ML-r2SCAN predicts that the (013) face of Li3AsO4 (Pnma, no. 62) (from the bulk band edges) has a VBM depth below vacuum of 6.88 eV. ML-HSE06 predicts that the (114) surface of Sr4Bi2O (I4/mmm) (from the bulk band edges) has a VBM depth below vacuum of 3.26 eV. ML-r²SCAN+rVV10 predicts that the (001) face of BaSiSe3 (C2/m, no. 12) (from the bulk band edges) has a VBM depth below vacuum of 4.94 eV. ML-r²SCAN+U gives the (31-1) surface of RbMnF4·H2Cl (C2/c) (from the bulk band edges) a VBM depth below vacuum of 6.28 eV. ML-r2SCAN predicts that the (001) face of Sr15PtTi16O48 (I4mm, no. 107) (from the bulk band edges) has a VBM depth below vacuum of 4.48 eV. ML-r2SCAN gives the (001) face of CaB2O4 (C2/m, no. 12) (from the bulk band edges) a VBM depth below vacuum of 6.71 eV. ML-HSE06 gives the (120) surface of MnGe2O6 (Pbcn) (from the bulk band edges) a VBM depth below vacuum of 9.11 eV. ML-HSE06 predicts that the (10-2) surface of LiTaSiO5 (P21/c) (from the bulk band edges) has a VBM depth below vacuum of 9.09 eV.